ML-r2SCAN with HSE06 band edges predicts that N on the C site in C2 Ca1 (space group C2/m) (growth conditions most conducive to defect formation) (remark: further charges may be stable) has a defect formation enthalpy with the Fermi energy at midgap of -0.56 eV.
ML-r2SCAN with HSE06 band edges predicts that C on the O site in tetragonal double perovskite Sr₂GaSbO₆ (growth conditions most conducive to defect formation) (remark: further charges may be stable) has a defect formation enthalpy with the Fermi energy at midgap of 4.45 eV.
ML-r2SCAN with HSE06 band edges predicts that O on the P site in Cd2 P3 Sb1 Sn2 (space group C2) (growth conditions most conducive to defect formation) (remark: further charges may be stable) has a defect formation enthalpy with the Fermi energy at midgap of 1.73 eV.
an ML model of the study of a defect (r2SCAN, against HSE06's band edges, with one trapped carrier's self-interaction removed) gives Co on the Ga site in ordered Ga₀.₈₇₅Al₀.₁₂₅P (space group F4̄3m) (remark: further charges may be stable) a defect formation energy E_f (EF at midgap, most favorable chemical potentials) of 1.12 eV.
ML-r2SCAN with HSE06 band edges predicts that Cu on the Ga site in Ga1 O6 Sr2 Ta1 (space group I4/m) (growth conditions most conducive to defect formation) (remark: further charges may be stable) has a defect formation enthalpy with the Fermi energy at midgap of -0.06 eV.
ML-r2SCAN with HSE06 band edges predicts that a N interstitial defect in 6H-perovskite Ba₃DyRu₂O₉ (growth conditions most conducive to defect formation) (remark: further charges may be stable) has a defect formation enthalpy with the Fermi energy at midgap of 3.89 eV.
ML-r2SCAN with HSE06 band edges predicts that Th on Li's site in LiSi2N3 (space group Cmc21) (in the growth that favours it most) (remark: further charges may be stable) has a defect formation enthalpy with the Fermi energy at midgap of 4.26 eV.
ML-r2SCAN+rVV10 with HSE06 band edges predicts that a Cu-on-Sb antisite in Cu1 S2 Sb1 (space group Pnma) (growth conditions most conducive to defect formation) (remark: further charges may be stable) has a defect formation enthalpy with the Fermi energy at midgap of 0.56 eV.
an ML model of the study of a defect (r2SCAN+rVV10, against HSE06's band edges) predicts that a H interstitial defect in I2 Sn1 (space group P3̄m1) (remark: further charges may be stable) has a defect formation energy E_f (EF at midgap, most favorable chemical potentials) of 1.69 eV.
ML-r2SCAN+rVV10 with HSE06 band edges predicts that Cl on S's site in RbMg24ScBe2S28 (space group P21/c) (in the growth that favours it most) (remark: further charges may be stable) has a defect formation enthalpy with the Fermi energy at midgap of -0.22 eV.
ML-r2SCAN+rVV10 with HSE06 band edges gives Ce on the Mg site in ordered Mg₀.₇₅Hg₀.₂₅Te (space group I4̄2m) (growth conditions most conducive to defect formation) (remark: further charges may be stable) a defect formation enthalpy with the Fermi energy at midgap of 1.36 eV.
ML-r2SCAN+rVV10 with HSE06 band edges predicts that Co on the W site in Se2 W1 (space group P6₃/mmc) (growth conditions most conducive to defect formation) (remark: further charges may be stable) has a defect formation enthalpy with the Fermi energy at midgap of 2.19 eV.